The following values are all machine-learning estimates of the named functional's results, rather than calculations or measurements. Some random noise has been added.

If ML-estimated HSE06 is used for the first-neighbour pair formed by the Na interstitial and Al at an interstitial site in silicon, the resulting association energy (energy released on pairing, with all species neutral) is 0.98 eV.
If you need the dopant segregation energy (best interface site relative to the semiconductor interior, negative if the interface is preferred) for H at an interstitial site sitting between the La film and the Si(001) surface (remark: an idealized interface), ML-estimated r2SCAN gives about -2.2 eV.
The short answer is that the ML-estimated HSE06 association energy (energy released on pairing, with all species neutral) for the first-neighbour pair formed by the Ag_Si substitutional defect and Mg at a site normally held by Ge in SiGe, ordered as zinc blende (the real alloy is random) is about 1.44 eV.
For a single H interstitial paired with the C_O substitutional defect at nearest-neighbour distance in CeO2, we find the ML-estimated HSE06 binding energy (cost of moving the two defects far apart, all species neutral) to be 3.00 eV.
Using ML-estimated r2SCAN+rVV10, we find that the impurity-modified work of separation for the Co(0001)/corundum-type In2O3(11-20) junction incorporating O impurities at 1.2e15 cm⁻² (remark: this method failed a lab check: a work of adhesion's change between two substrates) is 0.5 J/m2.
For reference, the ML-estimated r2SCAN work of adhesion (energy per area to part the interface into relaxed surfaces, leaving the impurity where the energy is lower) for the Au(001)/Ru-ended caesium chloride-type RuSi(111) junction incorporating S at a dose of 6.0e14 cm^-2 (remark: not checked against measurements) is 0.29 J/m2.
The ML-estimated r2SCAN+rVV10 value of the interfacial work of separation for Au(001) in contact with aluminium diboride-type ScB2(10-11) across an interface containing 12.9 S atoms per square nanometre (remark: this method has passed no lab check, and failed one on pairs that react) is 0.8 J/m2.
The short answer is that the ML-estimated HSE06 pair dissociation energy (energy needed to split the neutral pair into isolated neutral defects) for Al at an interstitial site next to one F atom in place of a host Si atom in Si is 4.03 eV.
Within the ML-estimated HSE06 approximation, the pair binding energy (energy of the isolated neutral defects minus that of the neutral pair) for a pair of adjacent defects in ZnTe comprising an extra Ti atom between lattice sites and substitutional Si on the Te site takes the value 3.7 eV.
The short answer is that the ML-estimated HSE06 binding energy (cost of moving the two defects far apart, all species neutral) for the nearest-neighbour configuration of interstitial Na and the Zn_i defect in AlN is about 1.9 eV.
Q: What is the ML-estimated r2SCAN dopant segregation energy for the Sb-on-Ge substitution at the junction of Zr3Si2 and Ge(110) (remark: an idealized interface)? A: -1.12 eV.
The ML-estimated r2SCAN value of the interface segregation energy (lowest-energy interface site minus semiconductor bulk site) for a single Be atom replacing Si at the plane of contact between Pd (fcc) and Si(111) (remark: an idealized interface) is -1.8 eV.
The short answer is that the ML-estimated HSE06 pairwise binding energy for the first-neighbour pair formed by a single Cd atom replacing Mg and P substituting for O in MgO (remark: all defects neutral) is 0.3 eV.
Here the neutral-pair binding energy (positive when the pair is more stable than its separate neutral parts) for one Co atom in an interstitial position and Sn occupying one Zr site on neighbouring sites in zircon, ZrSiO4 is given by ML-estimated HSE06 as about 1.1 eV.
ML-estimated r2SCAN puts the work of adhesion (energy per area to part the interface into relaxed surfaces, leaving the impurity where the energy is lower) for the Rh(111)/LiF(110) (rock salt structure) interface with 14.1 atoms of B per square nanometre (remark: not checked against measurements) at 0.2 J/m².
The ML-estimated HSE06 functional places the binding energy (separated minus paired, all defects neutral) for a complex of interstitial W and one Ag atom in place of a host Si atom at nearest-neighbour separation in SiGe at 1.7 eV.
Modelling an interface between Nb3Pt and Si(001) containing the Hf_i defect (remark: an idealized interface) with ML-estimated r2SCAN, one finds that the minimum segregation energy (interface minus semiconductor interior, at the most favourable site) is -3.0 eV.
With the ML-estimated HSE06 functional, the pair dissociation energy (energy needed to split the neutral pair into isolated neutral defects) for a substitutional Pt atom as a nearest neighbour of the O_i defect in silicon works out to about 0.0 eV.
